Formula & Symmetry & Functional & Predicted bandgap [eV] \\
\hline
CsRbKAuS3Sn & Pmn2_1 & ML-G0W0 with spin-orbit coupling & 3.4 \\
BaTeO3 & P4_1 & ML-DFT-HSE06 & 4.6 \\
K2MnSe3 & C2/c & ML-DFT-HSE06 & 0.0 \\
MgBeTeS & R3m & ML-QSGW & 3.8 \\